Machine-learning estimates, not calculations

| formula | space group | system | method | remark | result |
|---|---|---|---|---|---|
| wurtzite gallium mononitride | P63mc, No. 186 | gallium-site barium paired with a gallium-on-nitrogen antisite | ML-estimated HSE06 | shallow levels aren't counted | (+/0) level relative to the valence band maximum 2.12 eV |
| h-boron nitride | P63/mmc, No. 194 | boron-site silver paired with a nitrogen-on-boron antisite | ML-predicted HSE06 | shallow levels aren't counted | (+/0) level relative to the valence band maximum 1.12 eV |
| alpha-quartz SiO2 | P3221 | Ga on Si's site next to interstitial Fe | ML-HSE06 | shallow levels aren't counted | (0/−) level relative to the valence band maximum 5.57 eV |
| C-type scandium(III) oxide | - | scandium-site sodium paired with scandium-site antimony | estimated HSE06 | shallow levels aren't counted | (+/0) level relative to the valence band maximum 0.64 eV |
| wurtzite aluminium nitride | - | carbon interstitial paired with a manganese interstitial | estimated HSE06 | shallow levels aren't counted | (+/0) level relative to the valence band maximum 3.05 eV |
| cubic indium sesquioxide | - | indium-on-oxygen antisite paired with an iron interstitial | ML-HSE06 | shallow levels aren't counted | (5+/3+) level relative to the valence band maximum 1.21 eV |
| zinc-blende SiGe | F-43m, No. 216 | silicon-site boron paired with a chromium interstitial, alloy with ordered site occupancy | estimated HSE06 | shallow levels aren't counted | (+/0) level relative to the valence band maximum 0.42 eV |
| hexagonal lanthanum(III) oxide | - | oxygen-site phosphorus paired with an iron interstitial | surrogate HSE06 | shallow levels aren't counted | (5+/3+) level relative to the valence band maximum 2.02 eV |
| fluorite cerium(IV) oxide | - | cerium-site scandium paired with cerium-site titanium | surrogate HSE06 | shallow levels aren't counted | (+/0) level relative to the valence band maximum 0.95 eV |
| monoclinic HfO2 | P21/c | Cd on Hf's site next to interstitial N | ML-HSE06 | shallow levels aren't counted | (+/0) level relative to the valence band maximum 1.57 eV |
| β-Si3N4 | P63/m | Na on Si's site next to interstitial Li | estimated HSE06 | shallow levels aren't counted | (0/−) level relative to the valence band maximum 1.43 eV |
| rutile TiO2 | P42/mnm | Li on Ti's site next to interstitial H | surrogate HSE06 | shallow levels aren't counted | (0/2−) level relative to the valence band maximum 0.82 eV |